{"compound": "ordered ScIn0.5Al0.5(211) surface", "space_group": "Fm-3m", "method": "ML-r2SCAN", "work function [eV]": 3.6}
{"compound": "BaTaO3", "space_group": "P63/mmc", "system": "(0001) surface", "method": "ML-r2SCAN", "work function [eV]": 2.8}